Estimates for ideal, clean interfaces

ScAuSn (100)/KAs (001) by estimated r²SCAN+rVV10 → work of separation 0.8 J/m²
Pm-3m PrB6(111) on P63/mmc Na3As(0001) by estimated r²SCAN+rVV10 (remark: this method failed a lab check: work of separation) → work of separation 0.54 J/m²
SiS2 (010)/RbAu (100) by estimated r²SCAN+rVV10 → work of separation 0.31 J/m²
TaN (10-10) (P-6m2)/tetragonal YSi2 (001) by estimated r²SCAN+rVV10 → work of separation 1.35 J/m²
Pm-3m SrHg(100) on P-6m2 MoP(10-10) by estimated r²SCAN+rVV10 → work of separation 2.35 J/m²
ScTe (10-10)/La2O2S (0001) by estimated r²SCAN+rVV10 (remark: this method failed a lab check: work of separation) → work of separation 0.67 J/m²
Ti2O (01-11)/TaSb2 (20-1) by estimated r²SCAN+rVV10 → work of separation 2.39 J/m²
ZrTe (11-20)/TaN (10-11) (P-6m2) by estimated r²SCAN+rVV10 → work of separation 2.75 J/m²
Fm-3m Pt(111) on Pnma SrCO3(101) by estimated r²SCAN+rVV10 (remark: this method failed a lab check: work of separation) → work of separation 0.67 J/m²
Nb2B3 (111)/monoclinic MoTe2 (001) by estimated r²SCAN+rVV10 → work of separation 1.06 J/m²
AlInAs2 (100) [zincblende (110)]/SrO2 (001) by estimated r²SCAN+rVV10 → work of separation 1.37 J/m²
TbTe (100)/In (001) by estimated r²SCAN+rVV10 → work of separation 0.79 J/m²
Ir (110)/PbTi3O7 (101) by estimated r²SCAN+rVV10 (remark: this method failed a lab check: work of separation) → work of separation 1.28 J/m²
NbPd3 (001)/Pd20Te7 (01-12) by estimated r²SCAN+rVV10 → work of separation 3.82 J/m²
CoSi2 (110)/hexagonal YSi2 (10-10) by estimated r²SCAN+rVV10 → work of separation 2.22 J/m²
Ir (111) on a NaTaO3 (010) substrate by estimated r²SCAN+rVV10 (remark: this method failed a lab check: a work of adhesion's change between two substrates) → work of separation 0.81 J/m²